According to ML-HSE, NaCuZnS<sub>2</sub> (Cmme) has a predicted band gap E<sub>g</sub> of 2.9 eV. According to ML-r²SCAN, Mg<sub>2</sub>Au<sub>8</sub>Ga (Immm) has a modulus of rigidity (G) of 23 GPa. According to ML-r²SCAN+rVV10, a-(Sc<sub>2</sub>O<sub>3</sub>)<sub>0.46</sub>(TiO<sub>2</sub>)<sub>0.321</sub>(HfO<sub>2</sub>)<sub>0.219</sub> (remark: a learned potential made the glass) has a Young's modulus (Y) of 139 GPa. At the ML-r²SCAN+rVV10 level, In(101) deposited on PtCoO<sub>2</sub>(11−20) (delafossite type) (remark: this method failed a lab check) shows a separation work of 2.0 J m-2. According to ML-r²SCAN, BaMgZn<sub>2</sub>Au<sub>2</sub> (P6<sub>3</sub>/mmc) has a K<sub>0</sub> of 60 GPa. According to ML-r²SCAN, a-Si<sub>0.96</sub>Sc<sub>0.04</sub>O<sub>1.139</sub>N<sub>0.561</sub> (remark: a learned potential made the glass) has an E<sub>form</sub> of -2.2 eV per atom. According to ML-r²SCAN with HSE06 band edges, K on La's site in La2O3 (P-3m1) (in the growth that favours it most) (remark: further charges may be stable) has a formation energy with the Fermi level at midgap of -0.4 eV. At the ML-r²SCAN with HSE06 band edges level, a Bi-on-As antisite in bismuth arsenate (Cmcm) (in the growth environment that most promotes this defect) (remark: further charges may be stable) shows a formation energy with the Fermi level at midgap of 2.0 eV.